Machine-learning estimates, not calculations

Formula; Method; Remark; Result
YB₁₂(110)/Ta(110) junction; ML-r2SCAN+rVV10; -; work of separation (WoS) 5.47 J m-2
Fm-3m TaC(100) on P-3m1 CaO2H2(0001); ML-r2SCAN+rVV10; this method failed a lab check: work of separation; work of separation (WoS) 0.51 J m-2
film of Ni(001) on KBr(110); ML-r2SCAN+rVV10; this method failed a lab check: a work of adhesion's change between two substrates; interfacial cleavage energy 0.56 J m-2
Ta₅Si₃(101)/KAgO(101) junction; ML-r2SCAN+rVV10; this method failed a lab check: work of separation; work of separation (WoS) 2.04 J m-2